Properties predicted by machine learning (not calculations).

[ML-r2SCAN+rVV10] amorphous Si18Al14S68 (remark: a learned potential made the glass): energy of formation = -0.77 eV per atom
[ML-r²SCAN] amorphous Fe55B29Ti16 (remark: a learned potential made the glass): energy of formation = -0.12 eV per atom
[ML-r2SCAN+rVV10] a-Zr3C97 (at.%, mass density 2.472 g cm⁻³) (remark: a learned potential made the glass): energy of formation = 0.55 eV per atom
[ML-r2SCAN+rVV10] a-B2O3–Nb2O5–La2O3–Y2O3 (46 mol% B2O3, 31 mol% Nb2O5, 13 mol% La2O3, 10 mol% Y2O3) (remark: a learned potential made the glass): energy of formation = -2.95 eV per atom
[ML-r²SCAN] a-W32Si12B51P5 (at.%) (remark: a learned potential made the glass): energy of formation = 0.08 eV per atom
[ML-r2SCAN+rVV10] a-Si0.55B0.23Ba0.22O1.45N0.14 (remark: a learned potential made the glass): energy of formation = -2.80 eV per atom
[ML-r2SCAN+rVV10] amorphous B38Si36P26 oxide (remark: a learned potential made the glass): energy of formation = -2.60 eV per atom
[ML-r²SCAN] W62Mo23Ca15 metallic glass (at.%) (remark: a learned potential made the glass): energy of formation = 0.52 eV per atom
[ML-r²SCAN] W61Mo39 metallic glass (at.%) (remark: a learned potential made the glass): energy of formation = 0.40 eV per atom
[ML-r2SCAN+rVV10] amorphous Si65N27C8 at 2.630 g/cm³ (remark: a learned potential made the glass): energy of formation = -0.31 eV per atom
[ML-r2SCAN+rVV10] amorphous In29S71 (remark: a learned potential made the glass): energy of formation = -0.42 eV per atom
[ML-r2SCAN+rVV10] a-In46Ge18Te36 (at.%) (remark: a learned potential made the glass): energy of formation = -0.13 eV per atom
[ML-r2SCAN+rVV10] a-ZrO2–Al2O3–La2O3–Sc2O3 (52.9 mol% ZrO2, 25 mol% Al2O3, 11 mol% La2O3, 11 mol% Sc2O3) (remark: a learned potential made the glass): energy of formation = -3.57 eV per atom
[ML-r2SCAN+rVV10] amorphous Ge16Te69S15 (remark: a learned potential made the glass): energy of formation = 0.02 eV per atom
[ML-r2SCAN+rVV10] a-Ga30Te52Se18 (at.%) (remark: a learned potential made the glass): energy of formation = -0.26 eV per atom
[ML-r2SCAN+rVV10] a-TeO2–B2O3 (76.5 mol% TeO2, 23.5 mol% B2O3) (remark: a learned potential made the glass): energy of formation = -1.53 eV per atom